# Neural-network predictions for known or invented materials (not first-principles results)

Q: What does ML-r2SCAN shifted to the HSE06 gap+SOC give for cubic perovskite KPaO$_3$?
A: The predicted energy difference ΔE (absorption onset minus band gap) is 0.827 eV.

Q: What does ML-r2SCAN+rVV10 shifted to the HSE06 gap give for CdC$_{10}$N$_2$H$_8$Br$_2$ in P-1?
A: The predicted energy difference ΔE (absorption onset minus band gap) is 0.165 eV.

Q: What does ML-r2SCAN+rVV10 shifted to the HSE06 gap give for AgGaSiSe$_4$ in I-4?
A: The predicted energy difference ΔE (absorption onset minus band gap) is 0.156 eV.

Q: What does ML-r2SCAN+rVV10 shifted to the HSE06 gap give for C$_{17}$H$_{14}$BrFN$_2$O in P-1?
A: The predicted energy difference ΔE (absorption onset minus band gap) is 0.051 eV.

Q: What does ML-r2SCAN+rVV10 shifted to the HSE06 gap give for Rb$_2$KInCl$_6$ in Fm-3m?
A: The predicted energy difference ΔE (absorption onset minus band gap) is 0.353 eV.

Q: What does ML-r2SCAN shifted to the HSE06 gap give for Ba3Ca2Ti10O25 in Pmmn?
A: The predicted energy difference ΔE (absorption onset minus band gap) is 0.268 eV.

Q: What does ML-r2SCAN shifted to the HSE06 gap give for Pb$_2$ScPO$_6$ in Fm-3m?
A: The predicted energy difference ΔE (absorption onset minus band gap) is 0.167 eV.

Task: estimate the ML-r2SCAN+rVV10 shifted to the HSE06 gap result for K$_2$PuV$_2$Cl$_4$F$_{10}$ in Cc.
Answer: predicted energy difference ΔE (absorption onset minus band gap) 0.141 eV